Sr6Ru3O14 (P3) | ML-PBEsol+U (remark: without LO-TO splitting) | highest Γ-point phonon frequency: 789 cm-1
Sr₃TiO₅ (I4/mcm, No. 140), at 300 K | ML-r2SCAN+U | monoisotopic lattice thermal conductivity: 1.92 W/(m K)
Mg₃V₂SnBi₂O₁₂ (P1̄, No. 2) | ML-HSE06 | electronic dielectric constant: 4.18
melt-quenched amorphous LaPOx (La:P = 79:21) | ML-r2SCAN (remark: a learned potential made the glass) | total dielectric constant (electronic + ionic): 21.0
In₀.₂₅Ga₀.₇₅As₀.₀₆₂₅Sb₀.₉₃₇₅/In₀.₇₅Al₀.₂₅As₀.₂₅P₀.₇₅ heterojunction, (001) orientation, at the in-plane lattice constant of In₀.₂₅Al₀.₇₅Sb | ML-HSE06 + spin-orbit coupling (remark: this method failed a lab check) | valence band offset of In₀.₂₅Ga₀.₇₅As₀.₀₆₂₅Sb₀.₉₃₇₅ with respect to In₀.₇₅Al₀.₂₅As₀.₂₅P₀.₇₅: 0.64 eV
MgAu₂Bi (P3m1, No. 156) | ML-r2SCAN | plasma frequency: 5.55 eV
melt-quenched amorphous Si₀.₃₅La₀.₂₈Ti₀.₂Mg₀.₁₇Ox | ML-r2SCAN (remark: a learned potential made the glass) | predicted band gap E_g including band-tail states: 3.50 eV
SrHfO₃/Pb₀.₅Ba₀.₅HfO₃ heterojunction, (001) orientation, at the in-plane lattice constant of KNbO₃ | an ML model of a dielectric-dependent hybrid + spin-orbit coupling (remark: this method failed a lab check) | conduction band offset of Ba₀.₅Pb₀.₅HfO₃ with respect to SrHfO₃: -1.55 eV